| Formula | Theory | Remark | V_t shift [V] |
|---|---|---|---|
| amorphous SiO2–HfO2 dielectric stack incorporating a layer of Ga–Yb–O with cation fractions of 50% Ga and 50% Yb | ML-r²SCAN | a learned potential made the glass; this method failed a lab check; the HfO2 is largely crystalline | -0.069 |
| amorphous SiO2/HfO2 with an oxide layer of Be | ML-r²SCAN | a learned potential made the glass; this method failed a lab check; the HfO2 is largely crystalline | 0.054 |
| amorphous SiO2–HfO2 dielectric stack incorporating a layer of Sr–W–O with cation fractions of 75% Sr and 25% W | ML-r²SCAN | a learned potential made the glass; this method failed a lab check; the HfO2 is largely crystalline | -0.915 |
| amorphous SiO2–HfO2 dielectric stack incorporating a layer of V–Tm–O with cation fractions of 75% V and 25% Tm | ML-r²SCAN | a learned potential made the glass; this method failed a lab check; the HfO2 is largely crystalline | -0.159 |
| amorphous SiO2–HfO2 dielectric stack incorporating a layer of Pm–Ta–O with cation fractions of 50% Pm and 50% Ta | ML-r²SCAN | a learned potential made the glass; this method failed a lab check; the HfO2 is largely crystalline | -0.279 |
| amorphous SiO2/HfO2 with an oxide layer of 50% Hg and 50% Y | ML-r²SCAN | a learned potential made the glass; this method failed a lab check; the HfO2 is largely crystalline | -0.685 |
| amorphous SiO2–HfO2 dielectric stack incorporating a layer of Pb–Zr–O with cation fractions of 50% Pb and 50% Zr | ML-r²SCAN | a learned potential made the glass; this method failed a lab check; the HfO2 is largely crystalline | -0.528 |
| amorphous SiO2–HfO2 dielectric stack incorporating a layer of Ga–B–O with cation fractions of 75% Ga and 25% B | ML-r²SCAN | a learned potential made the glass; this method failed a lab check; the HfO2 is largely crystalline | 0.097 |
| amorphous SiO2–HfO2 dielectric stack incorporating a layer of Po–Dy–O with cation fractions of 75% Po and 25% Dy | ML-r²SCAN | a learned potential made the glass; this method failed a lab check; the HfO2 is largely crystalline | -0.785 |
| amorphous SiO2–HfO2 dielectric stack incorporating a layer of Ba–Gd–O with cation fractions of 50% Ba and 50% Gd | ML-r²SCAN | a learned potential made the glass; this method failed a lab check; the HfO2 is largely crystalline | -0.970 |
| amorphous SiO2–HfO2 dielectric stack incorporating a layer of Ca–La–O with cation fractions of 75% Ca and 25% La | ML-r²SCAN | a learned potential made the glass; this method failed a lab check; the HfO2 is largely crystalline | -0.832 |
| amorphous SiO2–HfO2 dielectric stack incorporating a layer of La–Mo–O with cation fractions of 50% La and 50% Mo | ML-r²SCAN | a learned potential made the glass; this method failed a lab check; the HfO2 is largely crystalline | -0.442 |
| amorphous SiO2–HfO2 dielectric stack incorporating a layer of Dy–Tl–O with cation fractions of 75% Dy and 25% Tl | ML-r²SCAN | a learned potential made the glass; this method failed a lab check; the HfO2 is largely crystalline | -0.589 |
| amorphous SiO2–HfO2 dielectric stack incorporating a layer of Dy–Te–O with cation fractions of 75% Dy and 25% Te | ML-r²SCAN | a learned potential made the glass; this method failed a lab check; the HfO2 is largely crystalline | -0.418 |
| amorphous SiO2–HfO2 dielectric stack incorporating a layer of Ta–Ce–O with cation fractions of 50% Ta and 50% Ce | ML-r²SCAN | a learned potential made the glass; this method failed a lab check; the HfO2 is largely crystalline | -0.434 |
| amorphous SiO2–HfO2 dielectric stack incorporating a layer of Ba–Zr–O with cation fractions of 50% Ba and 50% Zr | ML-r²SCAN | a learned potential made the glass; this method failed a lab check; the HfO2 is largely crystalline | -0.860 |
| amorphous SiO2/HfO2 with an oxide layer of P, at 3.6×10¹⁴ cations/cm² | ML-r²SCAN | a learned potential made the glass; this method failed a lab check; the HfO2 is largely crystalline | -0.478 |
| amorphous SiO2–HfO2 dielectric stack incorporating a layer of Tc–Sr–O with cation fractions of 50% Tc and 50% Sr | ML-r²SCAN | a learned potential made the glass; this method failed a lab check; the HfO2 is largely crystalline | -0.704 |
| amorphous SiO2–HfO2 dielectric stack incorporating a layer of Rb–Ge–O with cation fractions of 75% Rb and 25% Ge | ML-r²SCAN | a learned potential made the glass; this method failed a lab check; the HfO2 is largely crystalline | -1.631 |
| amorphous SiO2–HfO2 dielectric stack incorporating a layer of Ti–Gd–O with cation fractions of 75% Ti and 25% Gd | ML-r²SCAN | a learned potential made the glass; this method failed a lab check; the HfO2 is largely crystalline | -0.142 |
| (Yb,Zr)O_x-inserted amorphous SiO2/HfO2 at a cation dose of 3.6×10¹⁴ cm⁻² (50% Yb, 50% Zr) | ML-r²SCAN | a learned potential made the glass; this method failed a lab check; the HfO2 is largely crystalline | -0.148 |
| amorphous SiO2/HfO2 with an oxide layer of 75% Lu and 25% Pm | ML-r²SCAN | a learned potential made the glass; this method failed a lab check; the HfO2 is largely crystalline | -0.315 |
| amorphous SiO2–HfO2 dielectric stack incorporating a layer of Ti–Nb–O with cation fractions of 75% Ti and 25% Nb | ML-r²SCAN | a learned potential made the glass; this method failed a lab check; the HfO2 is largely crystalline | -0.121 |
| amorphous SiO2–HfO2 dielectric stack incorporating a layer of Sc–Lu–O with cation fractions of 50% Sc and 50% Lu | ML-r²SCAN | a learned potential made the glass; this method failed a lab check; the HfO2 is largely crystalline | -0.183 |